Estimated by a model fitted to DFT

* TbMg(100) (Pm-3m) with a Co2MnSi(110) (Fm-3m) overlayer: estimated r2SCAN+rVV10 ideal work of separation (W_sep) 3.05 J/m²
* NiSb2(010) (Pnnm) with a VIr3(110) (Pm-3m) overlayer: estimated r2SCAN+rVV10 ideal work of separation (W_sep) 3.35 J/m²
* Gd3BiO3(100) (C2/m) with an Ag(100) (Fm-3m) overlayer: estimated r2SCAN+rVV10 (remark: this method failed a lab check: work of separation) ideal work of separation (W_sep) 1.16 J/m²
* InAs(110) (F-43m) with a Nb3Te4(10-10) (P63/m) overlayer: estimated r2SCAN+rVV10 (remark: this method failed a lab check: work of separation) ideal work of separation (W_sep) 0.88 J/m²
* HfTe3(001) (P21/m) with a MgAu(111) (Pm-3m) overlayer: estimated r2SCAN+rVV10 ideal work of separation (W_sep) 0.95 J/m²
* P-62m CaP(10-10) on Fm-3m CeO2(110): estimated r2SCAN+rVV10 ideal work of separation (W_sep) 1.88 J/m²
* P63/mmc NiSb(10-11) on P6/mmm YSi2(10-10): estimated r2SCAN+rVV10 ideal work of separation (W_sep) 2.63 J/m²
* Co(100) (Fm-3m) with a Zr3Ge(100) (P42/n) overlayer: estimated r2SCAN+rVV10 ideal work of separation (W_sep) 3.88 J/m²
* PtCoO2(01-12) (R-3m) with a Hf2S(10-12) (P63/mmc) overlayer: estimated r2SCAN+rVV10 ideal work of separation (W_sep) 4 J/m²
* Bi4Se3(0001) (R-3m) with a TmMg(100) (Pm-3m) overlayer: estimated r2SCAN+rVV10 ideal work of separation (W_sep) 2.95 J/m²
* Fm-3m Ca(110) on I-42m Zr3GeO8(101): estimated r2SCAN+rVV10 (remark: this method failed a lab check: work of separation) ideal work of separation (W_sep) 2.19 J/m²
* Li3P(0001) (P63/mmc) with a Co2Si(101) (Pnma) overlayer: estimated r2SCAN+rVV10 (remark: this method failed a lab check: work of separation) ideal work of separation (W_sep) 1.9 J/m²